Estimated by a model fitted to DFT

P63/mmc La(0001) on Pnnm RuP2(010) by surrogate r²SCAN+rVV10 (remark: this method failed a lab check: work of separation) → work of separation 2.8 J/m²
Hf(0001) on ZrO2(110) (polar orthorhombic hafnia structure) by surrogate r²SCAN+rVV10 (remark: this method failed a lab check: a work of adhesion's change between two substrates) → work of separation 2.4 J/m²
hexagonal MoP(10-10)/cubic MgSe2(110) interface by surrogate r²SCAN+rVV10 (remark: this method failed a lab check: work of separation) → work of separation 1 J/m²
I4/mcm CuAl2(101) on I4/mcm W5Si3(100) by surrogate r²SCAN+rVV10 → work of separation 3.2 J/m²
GaSe(0001) (P-6m2)/orthorhombic ThSe2(100) interface by surrogate r²SCAN+rVV10 → work of separation 0.2 J/m²
hexagonal WN(10-12)/hexagonal Co(0001) interface by surrogate r²SCAN+rVV10 → work of separation 4.3 J/m²
Ta-terminated Ta2N(0001)/Rh(111) interface by surrogate r²SCAN+rVV10 (remark: this method has passed no lab check, and failed one on pairs that react) → work of separation 6.3 J/m²
Pm-3m Sr3BiN(110) on C2/m SrBi2O4(100) by surrogate r²SCAN+rVV10 → work of separation 0.5 J/m²
orthorhombic Sr2SnS4(010)/monoclinic HfSe3(10-1) interface by surrogate r²SCAN+rVV10 → work of separation 0.4 J/m²
rhombohedral PdCoO2(01-12)/cubic Ag(110) interface by surrogate r²SCAN+rVV10 → work of separation 1.5 J/m²
ZrSiO4(100)/Re(0001) interface by surrogate r²SCAN+rVV10 (remark: this method failed a lab check: a work of adhesion's change between two substrates) → work of separation 1 J/m²
cubic ScNi2(100)/tetragonal HfH2(112) interface by surrogate r²SCAN+rVV10 → work of separation 3.8 J/m²
Im-3m Ta(100) on C2/m SrBi2O4(100) by surrogate r²SCAN+rVV10 (remark: this method failed a lab check: work of separation) → work of separation 2.1 J/m²
Fm-3m Co2FeSi(111) on R-3m NaInSe2(11-20) by surrogate r²SCAN+rVV10 (remark: this method failed a lab check: work of separation) → work of separation 1.8 J/m²
Ta2C(01−11)/Pb(111) interface by surrogate r²SCAN+rVV10 (remark: this method has passed no lab check, and failed one on pairs that react) → work of separation 1.8 J/m²
Nb-terminated Nb2AlC(0001)/Rh(111) interface by surrogate r²SCAN+rVV10 (remark: this method has passed no lab check, and failed one on pairs that react) → work of separation 6.1 J/m²
Pmmn RuB2(110) on Cmcm ZrSi2(010) by surrogate r²SCAN+rVV10 → work of separation 3.5 J/m²
TaN(10-10) (P-62m)/rhombohedral GaF3(01-12) interface by surrogate r²SCAN+rVV10 (remark: this method failed a lab check: work of separation) → work of separation 2.2 J/m²
hexagonal LaCu2(0001)/cubic RbCaF3(100) interface by surrogate r²SCAN+rVV10 (remark: this method failed a lab check: work of separation) → work of separation 0.5 J/m²
trigonal CaMg2N2(10-11)/trigonal MgAl2C2(10-11) interface by surrogate r²SCAN+rVV10 → work of separation 2.8 J/m²
cubic ScAl3(110)/cubic NbIr3(110) interface by surrogate r²SCAN+rVV10 → work of separation 6.3 J/m²
P6/mmm CoSn(10-10) on Fm-3m Rh(100) by surrogate r²SCAN+rVV10 → work of separation 4.5 J/m²
C2/m TiO(001) on Im-3m V(110) by surrogate r²SCAN+rVV10 → work of separation 3.6 J/m²
Pm-3n Nb3Te(111) on Im-3m Nb(110) by surrogate r²SCAN+rVV10 → work of separation 3.8 J/m²